Crystal & Symmetry & System & Theory & Remark & Result \\
\hline
As$_{3}$Sr$_{2}$Zn$_{2}$ & #12 & Ga atom occupying an As lattice site (Ga$_\text{As}$) & ML-HSE06 & further charges may be stable & E$_{c}$ − ε(-1/0) 0.3 eV \\
CFe$_{2}$GeSiY$_{2}$ & #8 & - & ML-r²SCAN & - & magnetic moment 0.00 μ_B/atom \\
Al$_{3}$Ge$_{2}$La$_{3}$Pt & #189 & - & ML-r²SCAN & - & C$_{33}$ 152 GPa \\
MgRh$_{2}$Zn$_{6}$ & #12 & - & ML-r²SCAN & - & formation energy per atom including spin-orbit coupling -0.3 eV per atom \\
CsI$_{2}$K & #166 & - & ML-r2SCAN+rVV10 & - & effective electron mass in the c direction 0.4 mₑ \\
HfInO$_{7}$Si$_{2}$ & #5 & 300 K & ML-r²SCAN & - & phonon thermal diffusivity D$_{ph}$ 1.5 mm²/s \\
Ru2PdGa & F-43m & - & ML-r²SCAN & - & magnetic moment 0.01 μ_B/atom \\
Sr9Ca3Sn6PPd4 & C2/c & - & ML-r²SCAN & - & electrical resistivity times electron MFP 55 ×10⁻¹⁶ Ω m² \\
Ru$_{3}$Sn$_{4}$ & #12 & - & ML-r²SCAN & - & worst-axis ρ$_{0λ}$ 38 ×10⁻¹⁶ Ω m² \\
Cu$_{2}$PbSe$_{2}$Te$_{2}$Zn & #5 & - & ML-HSE06 & - & predicted band gap including spin-orbit coupling 0.2 eV \\
Rh$_{3}$Se$_{8}$ & #148 & - & ML-r²SCAN & - & ω$_{p}$,min 1.2 eV \\
Ga3Bi24C21N16 & P21 & - & ML-r²SCAN & - & DOS(E$_{F}$) 0.10 per eV per atom \\
Ca$_{6}$SnZn$_{4}$Zr & #65 & - & ML-r²SCAN & - & ⟨ε$_{2}$^inter⟩ (800–2500 nm) 36 \\
I$_{2}$Sb$_{3}$ & #71 & - & ML-r2SCAN+rVV10 & - & ε$_{2}$^inter(5 eV) 3.7 \\
BCl$_{2}$CsO$_{3}$Zn$_{2}$ & #12 & 300 K & ML-r²SCAN & - & median relaxation time of heat-carrying phonons 2.5 ps \\
In$_{3}$Mg$_{2}$Sr & #194 & - & ML-r²SCAN & - & rms Fermi velocity ⟨v_F²⟩^(1/2) 7.0 ×10⁵ m/s \\
Sc2Be3SiC4 & P-3m1 & - & ML-r²SCAN & - & rms Fermi velocity ⟨v_F²⟩^(1/2) 5.5 ×10⁵ m/s \\
CaO$_{6}$Ru$_{2}$ & #150 & 300 K & ML-r²SCAN & - & κ-weighted median phonon speed 3.6 km s⁻¹ \\
Fe$_{2}$O$_{24}$Sc$_{3}$Ti$_{4}$W$_{3}$ & #5 & - & ML-r2SCAN+U & - & magnetic moment 0.01 μ_B/atom \\
C$_{12}$Hf$_{8}$La$_{6}$Rh$_{9}$ & #65 & - & ML-r²SCAN & - & plasmonic quality factor −ε$_{1}$/ε$_{2}$ at 633 nm 0.0 \\
TlAlF4 & P4/mmm & at 300 K & ML-r²SCAN & - & % of heat-carrying phonon scattering from 4ph processes 21 \\
CuFO & #92 & - & ML-r2SCAN+U shifted to the HSE06 gap & - & direct absorption edge (α = 10 μm⁻¹) 2.3 eV \\
CuCo2(AsO4)2 & P-1 & - & ML-r2SCAN+U shifted to the HSE06 gap & - & photovoltaic efficiency limit of a 0.5 μm film from direct optical transitions 1 % \\
PtSn$_{4}$Sr$_{2}$Zn$_{3}$ & #115 & - & ML-r²SCAN & - & ε$_{2}$^inter(2 eV) 17 \\
monoclinic Cs1 Na1 S1 Se2 Ti1 & C2/m & - & ML-HSE06 & - & predicted minimum direct band gap 2.2 eV \\
NiP$_{4}$Si$_{3}$ & #1 & - & ML-r2SCAN+rVV10 shifted to the HSE06 gap & - & direct absorption edge (α = 10 μm⁻¹) 1.7 eV \\
Y3Ag4Al2 & C2/m & - & ML-r²SCAN & - & ε$_{2}$^inter(2 eV) 10 \\
NaRh$_{2}$Sb & #1 & - & ML-r²SCAN & - & SOC-corrected cohesive energy 3.8 eV per atom \\
As$_{2}$Er$_{3}$H$_{18}$Ir$_{5}$P$_{2}$ & #15 & - & ML-r²SCAN & 4f levels left out & dE_g/dP -2 meV/GPa \\
Mg$_{4}$Rh$_{5}$Ta & #123 & - & ML-r²SCAN & - & absorption cross section per unit volume of a small sphere in water from 700 to 1350 nm 5.7 μm²/μm³ \\
HoTe2 & Cmmm & - & ML-r²SCAN & - & ε$_{2}$^inter(5 eV) 11 \\
P-AuBr(001) with a CrB-type NiB(110) overlayer & - & - & ML-r2SCAN+rVV10 & - & dipole potential step across the interface 0.1 eV \\